# Approximate values from a learned model for real and hypothetical materials (not calculations)

BiScO₃–Sr₀.₅Ca₀.₅HfO₃ heterointerface (substrate: LaScO₃(001))
functional: an ML model of a dielectric-dependent hybrid + spin-orbit coupling
remark: this method failed a lab check
hole barrier from the first layer into the second: 1.27 eV

LiB₁₃C₂ in Imma, phosphorus atom occupying a carbon lattice site (PC)
functional: ML-HSE06
remark: further charges may be stable
transition level above valence band (0/-1): 1.61 eV

calcium gallium nitride (Ca₃GaN₃) in P6₃/m, gallium-on-calcium antisite (GaCa)
functional: ML-DD-RSH-CAM
remark: further charges may be stable
transition level above valence band (+1/0): 2.07 eV

silver zinc oxide (Ag₂ZnO₂) in P4₁2₁2
functional: ML-HSE06
predicted band gap: 1.39 eV

crystalline Ru₃Al–amorphous ZrO₂ interface
functional: ML-r2SCAN
remark: a learned potential made the glass; this method failed a lab check
effective work function: 4.34 eV

Ge3N4 in P21/m, interstitial N
functional: ML-HSE06
remark: further charges may be stable
transition level above valence band (0/-1): 2.38 eV

MnGa₂AgBS₆ in I-42d
functional: ML-r²SCANh
electronic permittivity: 5.71

ordered CsCd₀.₅Zn₀.₅F₃ in Fm-3m, fluorine diffusion via vacancies, ion charge: -1, path: the easiest
functional: ML-r²SCAN on a learned potential's paths
migration barrier: 0.44 eV